Machine-learning estimates (not calculations)

Bi2Hg2Zn3 (R-3m, #166) by ML-r²SCAN+rVV10 → compression modulus 47 GPa
Zn6Th2K3Sb3P5 (C2/m, #12) by ML-rev-vdW-DF2 → estimated bandgap energy 0.0 eV
Mo5Ge3 (I4/mcm), neutral Mo vacancy, Mo-rich by ML-r2SCAN → E_form 0.5 eV
ScHfO2N (I212121) by ML-r2SCAN → static dielectric constant κ 21
ZrCoNi4Ba (P4/mmm) by ML-r2SCAN → compression modulus 83 GPa
In0.0625Al0.9375Sb/Hg0.1875Mg0.8125S0.4375Te0.5625 heterostructure, (110) orientation, at the in-plane lattice constant of GaSb by ML-HSE06 + SOC (remark: this method failed a lab check) → E_v(first layer) - E_v(second layer) 1.3 eV
As2TeSeS (P21/c, #14), (010)-oriented surface by ML-r²SCAN+rVV10 → VBM depth below vacuum 5.3 eV
ZnAgCsS2 (Cmme, #67) by ML-HSE06 → estimated bandgap energy 3.2 eV
Pb2Bi2Tm4Se11 (C2/c, #15) by ML-r2SCAN → conduction-band effective mass 0.4 m0
ReO3 contact to InGaP2(001) by ML-r2SCAN → specific interfacial energy -0.8 J m⁻²
amorphous Al2O3/Y2O3-doped SiO2 (18.2 mol% Al2O3 and 3 mol% Y2O3) by an ML model of a learned potential → mass density 2.5 g/cm3
SrFe2P4O14 (P-1, #2), at 300 kelvin by ML-r2SCAN → lattice thermal conductivity κ_l in the absence of isotopic disorder 2.6 W/m-K
WSrO4 (P4/nbm, #125), N_O center by ML-r²SCAN with HSE06 band edges (remark: further charges may be stable) → (+/0) charge transition level above the VBM 1.9 eV
a-GaLaO3 on a Si3Ge substrate by ML-r²SCAN with hybrid band edges (remark: a learned potential made the glass; this method failed a lab check) → conduction-edge offset (insulator relative to the semiconductor) 1.4 eV
NaCrVSe4 (Pm) by ML-r2SCAN → compression modulus 39 GPa
Sr2RhLiIn4 (P1) by ML-r2SCAN → shear elastic modulus 22 GPa